Machine-learning estimates, not calculations

- AgMg(110)/α-silicon nitride-type Si3N4(10−10): ML-r2SCAN+rVV10 (remark: this method failed its lab check) work of separation 2.22 J/m²
- P63/mmc Os(0001) on P63/mmc CrSb(0001): ML-r2SCAN+rVV10 work of separation 3.27 J/m²
- I4/mcm Hf2Ge(101) grown on R3c LiTaO3(11-20): ML-r2SCAN+rVV10 (remark: this method failed a lab check: work of separation) work of separation 1.9 J/m²
- RuAl(110) on TaN(10−11) (ε-TaN structure): ML-r2SCAN+rVV10 (remark: this method has passed no lab check, and failed one on pairs that react) work of separation 3.61 J/m²
- Ibam Na3AgO2(001) on Fm-3m LiBr(100): ML-r2SCAN+rVV10 work of separation 0.38 J/m²
- Fm-3m Ca(110) grown on Fm-3m CeO2(111): ML-r2SCAN+rVV10 (remark: this method failed a lab check: work of separation) work of separation 1.89 J/m²
- P63/mmc Tl(10-10) grown on Pnma NiSi(011): ML-r2SCAN+rVV10 work of separation 1.48 J/m²
- Pm-3m NbRh3(110) grown on Pnma SrSnO3(010): ML-r2SCAN+rVV10 (remark: this method failed a lab check: work of separation) work of separation 2.94 J/m²
- P-421m AgYTe2(001) grown on I23 Bi12GeO20(100): ML-r2SCAN+rVV10 work of separation 0.61 J/m²
- P21/c MoO2(10-1) grown on Pnma GdScO3(110): ML-r2SCAN+rVV10 (remark: this method failed a lab check: work of separation) work of separation 1.45 J/m²
- P42/mnm IrO2(100) on I4/mmm Cs2HgO2(101): ML-r2SCAN+rVV10 (remark: this method failed a lab check: work of separation) work of separation 0.58 J/m²
- Fe(110)/LaInO3(100): ML-r2SCAN+rVV10 (remark: this method failed a lab check: a work of adhesion's change between two substrates) work of separation 2.08 J/m²